Neural-network predictions for materials that may not exist:

SrZn4Al6 in P-6m2; ML-r2SCAN; interband ε2 at 0.5 eV 136